Machine-learning estimates for possibly hypothetical materials.

When BaLaF5 (C2/c, #15) is calculated with ML-r2SCAN meta-GGA, the elastic stiffness constant C33 is 113 GPa.
We ran ML-r2SCAN meta-GGA on C17H18N2O2 (P-1, #2) and found that its shear wave velocity is 2.05 km/s.
When Ba2MnF6 (P4_2/mnm, #136) is calculated with ML-r2SCAN+U, the logarithmic volume derivative of the magnetic moment is 0.01.
When HgZn2S3 (Cc, #9) is calculated with ML-r2SCAN+rVV10, the Debye temperature is 262 K.